# Values estimated by a neural network for possibly hypothetical materials (not first-principles results)

ML-r2SCAN+U+rVV10 run on Rb3Cs3MnCl8 [P3] finished: effective mass of holes = 24.8 m0
ML-r2SCAN+rVV10 with HSE06 band edges run on Ni(111) bonded to CaTiO₃(100) finished: n-type barrier height = 0.24 eV
ML-r2SCAN+rVV10 run on two-layer ScAgP₂Se₆ (remark: this method failed a lab check) finished: interlayer separation energy = 0.253 J/m^2
ML-r2SCAN+rVV10 run on Si₀.₅Al₀.₅O₁.₇₅ glass (remark: a learned potential made the glass) finished: ΔE_form = -3.05 eV atom⁻¹
ML-HSE run on SbMn2O2(PO4) [Pnma] finished: predicted bandgap = 3.62 eV
ML-r2SCAN+rVV10 run on Ta₀.₇₆Bi₀.₂₁Ti₀.₀₃O₂.₂₇₅ glass (remark: a learned potential made the glass) finished: ρ = 7.82 g/cm³
ML-r2SCAN+rVV10 with HSE06 band edges run on I-42m Cu2CdSnTe4(101) on Pnna GeAsSe(001) finished: hole barrier from Cu₂CdSnTe₄ into GeAsSe = 1.18 eV
ML-r²SCAN run on AlN(0001)/MoIr interface finished: interfacial energy σ = 2.68 J/m^2
an ML model of a dielectric-dependent hybrid + spin-orbit coupling run on CaSnO₃–PbHfO₃ heterointerface, strained to Sr₀.₅Pb₀.₅TiO₃ (001) (remark: this method failed a lab check) finished: electron barrier from CaSnO₃ into PbHfO₃ = -0.36 eV
an ML model of a dielectric-dependent hybrid + spin-orbit coupling run on SrHfO3/CaSnO3 on La0.5Bi0.5ScO3(001) (remark: this method failed a lab check) finished: electron barrier from SrHfO₃ into CaSnO₃ = -1.97 eV
ML-r2SCAN and r2SCAN+rVV10 run on LaMgScSe₄ [No. 74] finished: low-frequency dielectric constant = 14.6
ML-r²SCAN run on Ga₄P₃Sb [No. 186] finished: bulk elastic modulus = 76 GPa
ML-r²SCAN run on Mo₅NbW₄ [No. 123], W_Nb + Nb_W antisite pair, charge: 0 finished: swap energy ΔE_swap for two nearby atoms = -0.16 eV
ML-r²SCAN run on glassy Y₀.₄₄Ca₀.₃₂Sc₀.₂₄ (remark: a learned potential made the glass; the modulus is about 15% above a fully relaxed glass's) finished: modulus of elasticity = 28.1 GPa
ML-r2SCAN+rVV10 with HSE06 band edges run on P3̄m1 PtTe₂(0001) deposited on I4/mmm Rb₂CaH₄(001) (remark: this method failed a lab check) finished: n-type barrier height = 3.50 eV
ML-r2SCAN+rVV10 with HSE06 band edges run on Fm3̄m Au(111) deposited on F4̄3m NbFeSb(110) (remark: this method failed a lab check) finished: n-type barrier height = 0.62 eV
ML-r²SCAN run on Cs2ZrO3 [Cmcm], (130) surface finished: ionization potential (IP) = 3.50 eV
ML-r2SCAN+rVV10 with HSE06 band edges run on ML BiOBr on a Rh(100) electrode (remark: this method failed a lab check) finished: n-type barrier height = -0.38 eV
ML-r²SCAN run on Ni6IrCu [Pmmn] finished: bulk elastic modulus = 223 GPa
ML-r²SCAN run on Sr2Pt2Zn [Immm] finished: unscreened plasma frequency = 4.65 eV
ML-r²SCAN run on Al₅Ba₅Ga₅O₁₂Te₈ [No. 1] finished: electronic dielectric permittivity ε_el (r2SCAN meta-GGA) = 4.79
ML-r2SCAN+U run on Mn₄O₁₄S₇Si₆Sr₂ [No. 12], calculated at 300 K finished: k_L (no isotope scattering) = 1.75 W/m·K
ML-r2SCAN+rVV10 run on two-layer ThSe₃ (remark: this method failed a lab check) finished: interlayer separation energy = 0.277 J/m^2
ML-r²SCAN run on Ni3Ga [Pm-3m], Ni and Ga on each other's sites, charge: 0 finished: swap energy ΔE_swap for two nearby atoms = 1.08 eV